Please note that all values here are machine-learned estimates of the indicated method's results, not actual calculations or measurements. Some random noise has been added.

For Mg at a site normally held by Si where AuGa meets SiGe(001) (remark: an idealized interface), the minimum segregation energy (interface minus semiconductor interior, at the most favourable site) at the estimated r2SCAN level of theory is -2.02 eV.
In the estimated HSE06 description of the Sc-on-B substitution and a single Sc interstitial on neighbouring sites in BAs, the defect binding energy (pair and separate parts all uncharged, positive means bound) is about 1.7 eV.
According to estimated HSE06, the binding energy of the added interstitial for the defect in Ge made by adding an interstitial B atom to a vacancy decorated with three Ga on adjacent substitutional sites (remark: all defects neutral) equals 5.19 eV.
Checked the estimated r2SCAN work of separation for LaAlO3(10-10) (rhombohedral perovskite structure) covered first with a sheet density of 1.4e15 Al atoms per cm² and then with NiAl(110) (remark: not checked against measurements) and got about 0.9 J/m2.
Using estimated r2SCAN, we find that the bulk-to-interface transfer energy (dopant energy at the best interface site minus that in the semiconductor) for the Zr_i defect at the interface that Si(001) forms with ScNiGa2 (remark: an idealized interface) is about -2.07 eV.
The estimated r2SCAN+rVV10 relaxed separation work for the Au(001)/lithium niobate-type LiTaO3(10-10) stack with Si at a dose of 1.2e15 cm^-2 between the layers (remark: this method failed a lab check: a work of adhesion's change between two substrates) is 1.2 J/m².
[estimated HSE06] The pair stabilization energy (energy saved by combining two neutral defects into a neutral complex) for one Co atom in place of a host Si atom and As at a site normally held by Ge side by side in SiGe, ordered as zinc blende (the real alloy is random) is about 1.7 eV.
Using estimated r2SCAN, we find that the dopant segregation energy (best interface site relative to the semiconductor interior, negative if the interface is preferred) for substitutional Te on the Si site at the buried interface of LaIr5-covered Si(111) (remark: an idealized interface) is -1.6 eV.
This section concerns monoclinic HfO2 with one Fe atom in an interstitial position sitting right next to the Fe_i defect, whose binding energy (separated minus paired, all defects neutral) in estimated HSE06 is about 0.7 eV.
The estimated r2SCAN result for the best-site segregation energy of the Al interstitial at the interface that Si(001) forms with amorphous La0.8Si0.2O1.6 (remark: an idealized interface; a learned potential made the glass) is -0.43 eV.
In the estimated r2SCAN+rVV10 description of a film of Ni(111) on N-ended ε-Fe2N-type Ta2N(-12-11) with Cr at an areal density of 2.0 nm^-2 at the interface (remark: this method has passed no lab check, and failed one on pairs that react), the impurity-modified work of separation is 3.7 J/m2.
Next is interstitial O paired with Nb at an interstitial site at nearest-neighbour distance in In0.5Ga0.5As, with In and Ga in alternate (001) planes (the real alloy is mostly random), where estimated HSE06 puts the pair binding energy (energy of the isolated neutral defects minus that of the neutral pair) at 1.76 eV.
According to estimated r2SCAN, the best-site segregation energy for Mo3Si on Si(110) with the N-on-Si substitution at the interface (remark: an idealized interface) equals -3.11 eV.
